Estimates, from a fitted model

Columns: ML-estimated atomic volume [Å³]; ML-estimated formation enthalpy [eV/atom]
NiP2O6 11.40 -2.2
sodium barium telluride (Na2Ba3Te4) 37.8 -1.7
aluminum chromium carbide (AlCr3C) 11.42 -0.13
erbium bismuth fluoride (Er2Bi5F21) 13.78 -2.9
Gd3BrO4 17.48 -3.6
Nd2Cu2O2SeS 16.89 -2.2
Sr2CoH6S6 16.28 -0.9
lanthanum thulium iron sulfide (La3TmFeS7) 22.6 -2.1